Machine-learning estimates, not calculations

ML-predicted HSE06 gives a pair made of Cd at the Hf position and Sn at the Hf position in ferroelectric orthorhombic HfO2 (remark: shallow levels aren't counted) a (+/0) donor level above the valence band of 0.54 eV. estimated HSE06 predicts that a pair made of C at the O position and vanadium in an interstitial position in m-ZrO2 (remark: shallow levels aren't counted) has a (5+/3+) transition level above the valence band of 2.29 eV.